AlF3(01-12) on a BaO(100) substrate, lattice match 2 by ML-r²SCAN+rVV10 (remark: this method failed a lab check) => work of interfacial separation 0.3 J/m^2
BaZrO3(110)/BaF2(110) stack, lattice match 3 by ML-r²SCAN+rVV10 with HSE06 band edges => valence band discontinuity ΔE_v (positive if higher in BaZrO3) 3.2 eV
Ag2In2S3Se (space group C2, #5), interstitial hydrogen (H(i)), optimal growth conditions for forming the defect by ML-r²SCAN+rVV10 with HSE06 band edges (remark: further charges may be stable) => defect formation enthalpy with the Fermi energy at midgap 1.1 eV
Rb12SiGe3S12 (space group P63/m) by ML-HSE06 => predicted band gap 2.3 eV
CsO5Y3 (210) surface (space group Pnma, #62), from the bulk band edges by ML-HSE06 => valence band maximum below the vacuum level 5.8 eV
SbZr/HfSiO4 interface by ML-r²SCAN (remark: a learned potential made the glass) => unrelaxed W_sep 0.8 J/m^2
Fe3Ga2La5 (space group I2_13, #199) by ML-r²SCAN => predicted band gap 0.0 eV
Ga0.8B0.2O0.6N0.6 in contact with GaN by ML-r²SCAN with hybrid band edges (remark: a learned potential made the glass; this method failed a lab check) => conduction band discontinuity ΔE_c (positive if higher in Ga0.8B0.2O0.6N0.6) 0.6 eV
amorphous Sb-Te-Ge-S (26 at.% Te, 16 at.% Ge and 15 at.% S, balance Sb) by ML-r²SCAN with HSE06's shift (remark: a learned potential made the glass; this method failed a lab check) => predicted Tauc-plot optical bandgap 0.4 eV
Ag5RbTe3 (space group P4_2/mnm, #136) by ML-r²SCAN+rVV10 => hole effective mass m_h* 0.5 mₑ
C5H8O4 (space group C2/c), C vacancy by ML-HSE06 (remark: further charges may be stable) => charge-state transition level (+/0) referenced to the VBM 0.8 eV
Se6GeSb2 (space group P-62m) by ML-r²SCAN => enthalpy of formation -0.2 eV per atom
CMg2N4Th (space group Pc, #7) by ML-r²SCAN => bulk modulus B_0 111 GPa
AgAuO2 (space group P21/c), N on O's site by ML-HSE06 (remark: further charges may be stable) => charge-state transition level (0/-) referenced to the VBM 1.3 eV
La2MgO4 (space group P2_1/m, #11) by ML-HSE06 with spin-orbit coupling => predicted band gap 4.5 eV
Ca6O8Ti (space group Cmmm, #65), calcium-site vacancy (VCa), optimal growth conditions for forming the defect by ML-r²SCAN with HSE06 band edges (remark: further charges may be stable) => defect formation enthalpy with the Fermi energy at midgap 0.7 eV
B-type pentoxide-structured Ta2O5(100) with a Ba(110) overlayer by ML-r²SCAN+rVV10 with HSE06 band edges => Schottky barrier Φ_n 0.4 eV
Co3Fe2Ge3Sc (space group Imm2, #44) by ML-r²SCAN+rVV10 => enthalpy of formation -0.3 eV per atom
Al3OTe4Y8 (space group R-3m, #166) by ML-r²SCAN+rVV10 => enthalpy of formation -1.3 eV per atom
Al5O12Sc3 (112) surface (space group Pmc2_1, #26), from the bulk band edges by ML-HSE06 => valence band maximum below the vacuum level 8.1 eV
Ga0.5In0.5P/In0.4375Al0.375Ga0.1875P, pseudomorphic on In0.0625Ga0.9375Sb(001) by ML-HSE06 + spin-orbit coupling (remark: this method failed a lab check) => valence band discontinuity ΔE_v (positive if higher in In0.5Ga0.5P) 0.2 eV
Ga4IrLaRh2 (space group R-3m, #166) by ML-r²SCAN => elastic shear modulus 59 GPa
K2PtCl4(111)/SnSb2Te4(0001) stack, lattice match 2 by ML-r²SCAN+rVV10 with HSE06 band edges => valence band discontinuity ΔE_v (positive if higher in K2PtCl4) -1.8 eV
Ruddlesden-Popper Ca3O7Ti2, tin substituting for calcium (SnCa), optimal growth conditions for forming the defect by ML-r²SCAN with HSE06 band edges (remark: further charges may be stable) => defect formation enthalpy with the Fermi energy at midgap -1.0 eV